Neural-network predictions (not first-principles results).

ML-r2SCAN run on Cr5CsSe8 (C2/m) (remark: without LO-TO splitting) finished: ω_max(Γ) = 290 cm⁻¹
ML-r2SCAN run on BiLi2Se3 (P-1), (110)-oriented surface finished: ionization potential (IP) = 5.36 eV
ML-r²SCAN+rVV10 run on Si3Sb4P2Pt2S14 (P-1) finished: E_f = -0.48 eV/atom
an ML model of a dielectric-dependent hybrid + SOC run on SrHfO3/YLuO3 on BaSn0.5Ge0.5O3(001) (remark: this method failed a lab check) finished: valence band step from the second layer to the first layer = -0.92 eV
ML-r²SCAN+rVV10 run on amorphous tantalum bismuth oxide (Bi/(Ta+Bi) = 0.15) (remark: a learned potential made the glass) finished: elastic modulus = 85 GPa
ML-r²SCAN+rVV10 run on Y3Ge5(010) (Fdd2) covered by Sr3SiO5(110) (P4/ncc) (remark: this method failed a lab check) finished: ideal work of separation (W_sep) = 1.33 J m⁻²
ML-r²SCAN+rVV10 run on TaC(100)/ML PtS2 finished: unrelaxed work of separation W_sep = 1.27 J m⁻²
ML-r2SCAN run on Sr4CuP3HPt14 (P-4m2) finished: predicted bandgap energy = 0.00 eV
ML-r2SCAN run on amorphous Si80Sc10Ti10 oxynitride with 33% N (remark: a learned potential made the glass) finished: predicted band gap including tail states = 2.17 eV
ML-r²SCAN with HSE06 band edges run on YNi/BeTe(110) interface (remark: this method failed a lab check) finished: n-type Schottky barrier height = 1.19 eV
ML-HSE06 + SOC run on interface of In0.25Ga0.75As0.0625Sb0.9375 with In0.4375Ga0.5625As0.75Sb0.25 (substrate: InP(001)) (remark: this method failed a lab check) finished: conduction band step from the first layer to the second layer = -0.58 eV
ML-r²SCAN+rVV10 run on Sn3Rb6GeSb3H7 (P21/m) finished: E_f = -0.34 eV/atom